Estimates for ideal, clean interfaces

CaAg (001) (Cmcm)/InSe (0001) (R3m) by ML-r2SCAN+rVV10 (remark: this method failed a lab check: work of separation) → separation work 0.99 J m⁻²
Fm-3m ScSb(100) on P4/n SrBr2(001) by ML-r2SCAN+rVV10 (remark: this method failed a lab check: work of separation) → separation work 0.36 J m⁻²